BeTaO6 (P21/c), neutral O vacancy, O-rich; ML-DFT-r2SCAN; formation energy 0.03 eV
CeAlH2S2 (P-6m2, no. 187); ML-DFT-r2SCAN; CBM effective mass 3.3 mₑ
Tb$_{3}$LiGeS$_{7}$ (P6$_{3}$), Li monovacancy (V$_{\mathrm{Li}}$), in the growth limit that most favours this defect; ML-r²SCAN with HSE06 band edges (remark: further charges may be stable); formation energy ΔE$_{f}$ with the Fermi level at the center of the bandgap 0.23 eV
amorphous Co38Ge33Al16Sr13 oxide; ML-r²SCAN with HSE06's shift (remark: a learned potential made the glass; this method failed a lab check); estimated Tauc gap 4.35 eV
amorphous Se$_{48}$Si$_{27}$Te$_{25}$; an ML model of a learned potential; specific mass 3.64 g/cm³
Sc5Sn3 on H-terminated diamond(110); ML-DFT-r2SCAN; interface energy 0.27 J/m2
Li$_{2}$HgSiO$_{4}$ (Pmn2$_{1}$); ML-DFT-r2SCAN; shear modulus of elasticity 38.0 GPa
amorphous Hf$_{0.86}$Mg$_{0.08}$Ta$_{0.06}$O$_{x}$N$_{y}$ (N/(N+O) = 0.5); ML-r²SCAN+rVV10 (remark: a learned potential made the glass); elastic modulus 163 GPa
Pt2S3 (C2/m), neutral S vacancy, S-rich; ML-DFT-r2SCAN; formation energy 1.41 eV
Mo3S4 on ZnO(0001); ML-r²SCAN with HSE06 band edges (remark: this method failed a lab check); Schottky barrier Φ$_{n}$ -0.49 eV
La$_{3}$Sn$_{3}$P$_{6}$Pd$_{4}$ (P$\bar{1}$); ML-DFT-r2SCAN; formation energy per atom -0.88 eV atom⁻¹
WCr$_{3}$Ir$_{4}$ (I4/mmm); ML-DFT-r2SCAN; free-carrier plasma frequency 4.20 eV
β-Al$_{0.25}$In$_{0.25}$Ga$_{1.5}$O$_{3}$/β-Ga$_{1.5}$Al$_{0.5}$O$_{3}$ interface, strained to β-Al$_{0.5}$In$_{0.25}$Ga$_{1.25}$O$_{3}$ ($\bar{2}$01); an ML model of a dielectric-dependent hybrid + spin-orbit coupling (remark: this method failed a lab check); CBM of β-Al$_{0.5}$Ga$_{1.5}$O$_{3}$ relative to β-Al$_{0.25}$In$_{0.25}$Ga$_{1.5}$O$_{3}$ 0.19 eV
Zn$_{3}$CoPd$_{4}$ (C2/m); ML-DFT-r2SCAN; free-carrier plasma frequency 4.66 eV
BaZn$_{2}$Hf$_{2}$O$_{7}$ (Cmcm), Al at the Zn position (Al$_{\mathrm{Zn}}$); ML-DFT-HSE06 (remark: further charges may be stable); charge-state transition level (+/0) referenced to the VBM 4.80 eV
Ca$_{2}$RhSi (R3m); ML-r²SCAN+rVV10; formation energy per atom -0.60 eV atom⁻¹
Lu$_{2}$Fe$_{3}$Pd$_{15}$ (R$\bar{3}$m); ML-DFT-r2SCAN; shear modulus of elasticity 56 GPa
Ba$_{2}$LaGa$_{2}$Si$_{2}$ (R$\bar{3}$m); ML-r²SCAN+rVV10; K$_{0}$ 38.0 GPa
amorphous La45Zr35Y20 oxide; ML-r²SCAN+rVV10 (remark: a learned potential made the glass); elastic modulus 102 GPa
NiInF$_{5}$ (C2/c); ML-DFT-r2SCAN; effective mass (holes) 9.0 mₑ
orthorhombic La$_{2}$TiO$_{5}$, Co at the Ti position (Co$_{\mathrm{Ti}}$); ML-DFT-HSE06 (remark: further charges may be stable); charge-state transition level (0/-) referenced to the VBM 1.45 eV
ZrSiS contact to 1L ZrS$_{3}$; ML-r²SCAN+rVV10 with HSE06 band edges (remark: this method failed a lab check); Schottky barrier Φ$_{n}$ 0.24 eV
Na$_{2}$CoGeO$_{4}$ (Pmn2$_{1}$); ML-DFT-HSE06; estimated bandgap 3.41 eV
C$_{6}$H$_{9}$N$_{3}$O$_{5}$Ti (Cc); ML-r²SCAN+rVV10; effective mass (holes) 7.0 mₑ
tetragonal Mo$_{3}$B$_{2}$(201)/tetragonal CdAs$_{2}$(100) interface, coincidence cell 3; ML-r²SCAN+rVV10 with HSE06 band edges (remark: this method failed a lab check); Schottky barrier Φ$_{n}$ 0.09 eV
Ag$_{4}$Ni$_{2}$F$_{9}$ (C2/c); ML-r²SCAN+U+rVV10; formation energy per atom -1.59 eV atom⁻¹
PdPt$_{3}$ (P$\bar{4}$m2), Pt vacancy (V$_{\mathrm{Pt}}$) diffusion, path: the easiest; ML-r²SCAN on a learned potential's paths; E$_{mig}$ 1.25 eV
CsSi3BP4 (C2/m), Be on B's site; an ML model of the study of a defect (r²SCAN, against HSE06's band edges) (remark: further charges may be stable); defect formation energy at mid-gap under the most favorable growth conditions 0.71 eV
Be3TlGaSe5 (P2/m), (112) surface, from the bulk band edges; ML-DFT-HSE06; IP 5.89 eV
Ca$_{5}$Sn$_{2}$As$_{6}$ (Pbam); ML-r²SCAN, quasi-harmonic to first order; r²SCAN orientation-averaged coefficient of linear thermal expansion at room temperature 15.4 10⁻⁶/K
Ti$_{2}$Cu$_{7}$Ga$_{3}$ (P2/m); ML-DFT-r2SCAN; r2SCAN plasma frequency 3.50 eV
V5Si3 on AlAs(001); ML-DFT-r2SCAN; interface energy 1.72 J/m2